BaSnV$_{2}$O$_{8}$ (space group P$\bar{3}$, trigonal) by ML-DFT-r2SCAN -> electronic permittivity 3.4
Tl(0001)/In$_{2}$O$_{3}$(11$\bar{2}$0) (corundum structure) by ML-r2SCAN+rVV10 with HSE06 band edges -> electron barrier -0.6 eV
amorphous Sc83Sb17 oxynitride with 32% N by ML-DFT-r2SCAN (remark: a learned potential made the glass) -> predicted gap with tail states 2.6 eV
C$_{14}$H$_{24}$F$_{4}$N$_{4}$Ti (space group P$\bar{1}$, triclinic) by ML-r2SCAN+rVV10 -> mean electron effective mass 24 m_e